Estimates, from a fitted model

ML-estimated microhardness of Pd<sub>25</sub>Si<sub>9</sub> is 5.0 GPa at RT.
In Hf<sub>0.71</sub>Nb<sub>1.29</sub>N<sub>3.03</sub>O<sub>0.12</sub> the ML-estimated fundamental band gap is 1.81 electronvolts at room temperature.
Fe<sub>5</sub>Sn<sub>3</sub>    ML-estimated formation enthalpy    -0.06 eV/atom
Exercise 4. Use the fact that the ML-estimated volume per atom of Ni<sub>2</sub>F<sub>3</sub>S<sub>9</sub> is 19.23 Å³.
> what's the room-temperature ML-estimated bandgap of Cs<sub>3</sub>PMo<sub>3</sub>O<sub>13</sub>?
3.55 eV
As discussed, the ML-estimated thermal conductivity k of Sc<sub>2</sub>CuO<sub>4</sub> is 13.1 W/(m K).
- Cd<sub>4</sub>PdO<sub>6</sub>: ML-estimated thermal conductivity ~ 2.89 W/(m K)
For Li<sub>0.86</sub>Cu<sub>1.14</sub>ZnSnS<sub>4</sub>, the room-temperature ML-estimated forbidden gap is 1.73 eV.